Output of a DFT surrogate for real and hypothetical materials (not first-principles results)

ML-r2SCAN, without spin-orbit coupling, over all directions run on Al2Ga2SSiTe3 [C2/m, #12] finished: effective mass of electrons = 0.47 m₀
ML-r2SCAN run on HgO6SiTe [P312, #149] finished: effective mass of electrons = 0.31 m₀
ML-r2SCAN+rVV10 run on Ba2HfPo4 [P21/m] finished: effective mass of electrons = 0.79 m₀
ML-r2SCAN+U run on AlCr2Na3O6 [C2/m, #12] finished: effective mass of electrons = 4.7 m₀
ML-r2SCAN+rVV10 run on Al2K3Sb3 [Cmcm, #63] finished: effective mass of electrons = 0.55 m₀
ML-r2SCAN run on Cr5RbS8 [C2/m, #12] finished: effective mass of electrons = 2.32 m₀
ML-r2SCAN+U run on Bi3Hf2Se18U4 [Imma, #74] finished: effective mass of electrons = 5.8 m₀
ML-r2SCAN run on CaIr2P2 [P3_221, #154] finished: effective mass of electrons = 0.79 m₀
ML-r2SCAN+U run on Ca3Y6Fe9Ni3O29 [P21] finished: effective mass of electrons = 3.5 m₀
ML-r2SCAN+U run on BF5V [C2/c, #15] finished: effective mass of electrons = 1.72 m₀
ML-r2SCAN+rVV10 run on K2LaP2S7 [C2] finished: effective mass of electrons = 1.46 m₀
ML-r2SCAN+rVV10 run on KSiTe [Fm-3] finished: effective mass of electrons = 0.40 m₀
ML-r2SCAN+rVV10 run on AtI2Y [C2/m, #12] finished: effective mass of electrons = 0.98 m₀
ML-r2SCAN run on O12Se3W [P2, #3] finished: effective mass of electrons = 2.09 m₀
ML-r2SCAN run on CaNb4O11 [P6_322, #182] finished: effective mass of electrons = 3.0 m₀
ML-r2SCAN run on AlB24O48Sc7 [C2/c, #15] finished: effective mass of electrons = 17.4 m₀
ML-r2SCAN run on C8Cu2N8W [I4/mcm, #140] finished: effective mass of electrons = 2.50 m₀
ML-r2SCAN+rVV10 run on Ge12H11F2NO2 [P-1] finished: effective mass of electrons = 1.03 m₀
ML-r2SCAN+rVV10 run on Rh2Se2BrCl [Cm] finished: effective mass of electrons = 0.52 m₀
ML-r2SCAN, without spin-orbit coupling, over all directions run on AlLiN16Si7W4 [Pc, #7] finished: effective mass of electrons = 1.15 m₀
ML-r2SCAN+U run on Ba3CdCo2O6 [Cc, #9] finished: effective mass of electrons = 0.61 m₀
ML-r2SCAN+U run on YGaNi2O5 [P21] finished: effective mass of electrons = 0.83 m₀
ML-r2SCAN run on BaO6SbV [P312, #149] finished: effective mass of electrons = 1.17 m₀
ML-r2SCAN+rVV10 run on As4Cs12O15Rh2 [P3m1, #156] finished: effective mass of electrons = 4.9 m₀